Estimated by a model fitted to DFT

Within surrogate r2SCAN+rVV10, P63/mmc AlTi4N3(0001) on Pm-3m ScRh3(110) is found to have a work of separation of 5.22 J/m².
Within surrogate r2SCAN+rVV10, a PtCoO2 (0001)/Pd4S (110) stack is found to have a work of separation of 4.61 J/m².
a Cu3Au (110)/MoSe2 (0001) stack was studied in surrogate r2SCAN+rVV10 (remark: this method failed a lab check: work of separation), where its work of separation equals 1.07 J/m².
Within surrogate r2SCAN+rVV10, an AlSb (110)/Ca2Ge (100) stack is found to have a work of separation of 0.89 J/m².